- Tl2TiF6 in P-3m1: ML-r²SCAN static permittivity 23.4
- NaTiO(PO4) in P21/c: ML-r²SCANh static permittivity 17.6
- C4H4Li2O6 in C2221: ML-r²SCAN and r²SCAN+rVV10 static permittivity 4.10
- Li3VO4 in Pnma: ML-r²SCAN static permittivity 6.24
- BiMgSe2Br in Pnma: ML-r²SCAN+rVV10 and PBEsol+U static permittivity 26.6
- Bi2Te2S in R-3m: ML-r²SCAN and r²SCAN+rVV10 static permittivity 61.5
- CuMgO2 in I41/amd: ML-r²SCAN, with HSE06's ε∞ static permittivity 11.4
- Zn2GeZrP4 in I-4: ML-r²SCAN static permittivity 14.6
- EuSc3AlB5O15 in Pmc21: ML-r²SCAN static permittivity 12.3
- Ho3WO7 in R-3m: ML-r²SCAN+U and HSE06 static permittivity 34.1
- Ba3Sn4P6 in P21/m: ML-r²SCAN and r²SCAN+rVV10 static permittivity 18.0
- Bi2CaSe4 in P42/mbc: ML-r²SCAN static permittivity 41.2